Predictions of a model fitted to DFT (not first-principles results).

| crystal | space group | method | predicted bandgap energy [eV] |
|---|---|---|---|
| rhombohedral calcium scandium aluminum oxide (Ca2ScAlO5) | R3m, #160 | ML-hybrid DFT (HSE06) | 4.79 |
| orthorhombic Ce3TiO2N4 | Ibca, #73 | ML-hybrid DFT (HSE06) | 2.11 |
| trigonal YScInFeW2O12 | P-31c, #163 | ML-hybrid DFT (HSE06) | 3.73 |
| Ba2ScInTe5 | Cmc21 | ML-hybrid DFT (HSE06) | 1.43 |